Sr(SH)Cl [I422] | ML-r2SCAN | static dielectric constant ε0: 8
K2MgTiS4 [I-4] | ML-r2SCAN | static dielectric constant ε0: 8
NiV2Cl6 [C2/m] | ML-r2SCAN+U and HSE06 | static dielectric constant ε0: 5.0
V4In4O13 [I-4m2] | ML-PBEsol+U | static dielectric constant ε0: 38